formula, space group, method, electron effective mass m* [m₀]
Be3AlN3, P2_13, ML-r2SCAN, 0.64